Approximate values from a learned model for materials that may not exist (not simulated directly)

amorphous Si32.3Sc2.4O59.4N5.9
functional: ML-DFT-r2SCAN
remark: a learned potential made the glass
formation energy E_f: -2.75 eV atom⁻¹

K3O3Tl in P2_1/c, No. 14
functional: ML-DFT-r2SCAN
K0: 35.5 GPa